Values estimated by a neural network (not simulated directly)

Compound & Space group & Theory & Result \\
\hline
ErLa3Al7 & R-3c, No. 167 & ML-r²SCAN & incompressibility 68 GPa \\
In2Ga3Bi & C2/m, No. 12 & ML-r²SCAN & estimated bandgap 0.0 eV \\